Estimated by a model fitted to DFT

| Formula | Functional | Remark | Result |
|---|---|---|---|
| monoclinic Sr$_{2}$Ru$_{3}$O$_{10}$ (100) on top of hexagonal ScAl$_{3}$C$_{3}$ (0001) | surrogate r2SCAN+rVV10 | this method failed a lab check: work of separation | work of separation per unit area 3.42 J/m^2 |
| hexagonal Ru$_{7}$B$_{3}$ (10$\bar{1}$0) on top of rhombohedral iron borate (10$\bar{1}$4) | surrogate r2SCAN+rVV10 | this method failed a lab check: work of separation | work of separation per unit area 1.83 J/m^2 |
| orthorhombic zirconium digermanide (010) on top of cubic YMg (110) | surrogate r2SCAN+rVV10 | - | work of separation per unit area 2.89 J/m^2 |
| cubic aluminum antimonide (100) on top of cubic TmNiSb (100) | surrogate r2SCAN+rVV10 | - | work of separation per unit area 2.18 J/m^2 |
| tetragonal tin (100) on top of orthorhombic CsS (011) | surrogate r2SCAN+rVV10 | this method failed a lab check: work of separation | work of separation per unit area 0.28 J/m^2 |
| monoclinic tantalum triselenide (10$\bar{2}$) on top of cubic yttrium dihydride (110) | surrogate r2SCAN+rVV10 | - | work of separation per unit area 1.83 J/m^2 |
| Pm-3m MgPd(110) on Pnnm CrB4(100) | surrogate r2SCAN+rVV10 | - | work of separation per unit area 3.05 J/m^2 |
| hexagonal palladium silicide (0001) on top of orthorhombic Ba$_{3}$P$_{4}$ (110) | surrogate r2SCAN+rVV10 | this method failed a lab check: work of separation | work of separation per unit area 1.42 J/m^2 |
| P6/mmm YSi2(10-11) on Pnma Ni2Ge(100) | surrogate r2SCAN+rVV10 | - | work of separation per unit area 2.44 J/m^2 |
| tetragonal Ti$_{3}$Ge (101) on top of tetragonal indium bismuthide (102) | surrogate r2SCAN+rVV10 | - | work of separation per unit area 1.93 J/m^2 |
| cubic copper (111) on top of cubic VFeSb (100) | surrogate r2SCAN+rVV10 | this method failed a lab check: work of separation | work of separation per unit area 2.56 J/m^2 |
| cubic rubidium sulfide (111) on top of hexagonal gallium(II) sulfide (0001) | surrogate r2SCAN+rVV10 | - | work of separation per unit area 0.21 J/m^2 |
| tetragonal indium (110) on top of orthorhombic calcium bromide (010) | surrogate r2SCAN+rVV10 | this method failed a lab check: work of separation | work of separation per unit area 0.21 J/m^2 |
| cubic YAg (111) on top of rhombohedral thallium bismuth telluride (0001) | surrogate r2SCAN+rVV10 | this method failed a lab check: work of separation | work of separation per unit area 1.86 J/m^2 |
| tetragonal indium (001) on top of orthorhombic Bi$_{2}$TeO$_{6}$ (010) | surrogate r2SCAN+rVV10 | this method failed a lab check: work of separation | work of separation per unit area 1.5 J/m^2 |
| P-3m1 SiTe2(10-10) on I4/mmm Na4OI2(001) | surrogate r2SCAN+rVV10 | this method failed a lab check: work of separation | work of separation per unit area 0.18 J/m^2 |
| tantalum nitride (10$\bar{1}$0) (P$\bar{6}$2m) on top of monoclinic Ni$_{3}$Sn$_{4}$ (100) | surrogate r2SCAN+rVV10 | - | work of separation per unit area 3.71 J/m^2 |
| tetragonal ditantalum silicide (101) on top of hexagonal niobium diboride (0001) | surrogate r2SCAN+rVV10 | - | work of separation per unit area 4.68 J/m^2 |
| orthorhombic titanium monoboride (210) on top of cubic niobium nitride (100) | surrogate r2SCAN+rVV10 | - | work of separation per unit area 4.06 J/m^2 |
| P63/mmc Ru(0001) on P4/nmm LiOH(001) | surrogate r2SCAN+rVV10 | this method failed a lab check: work of separation | work of separation per unit area 0.47 J/m^2 |
| palladium (001) bonded to molybdenum monoboride (110) | surrogate r2SCAN+rVV10 | this method has passed no lab check, and failed one on pairs that react | interface separation energy 4.16 J/m^2 |
| rhombohedral bismuth (0001) on top of cubic nickel (110) | surrogate r2SCAN+rVV10 | - | work of separation per unit area 2.04 J/m^2 |
| cubic V$_{3}$Ge (110) on top of cubic trinickel silicide (110) | surrogate r2SCAN+rVV10 | - | work of separation per unit area 5.56 J/m^2 |
| Pm-3m NdCd(100) on Fm-3m SrO(100) | surrogate r2SCAN+rVV10 | this method failed a lab check: work of separation | work of separation per unit area 1.75 J/m^2 |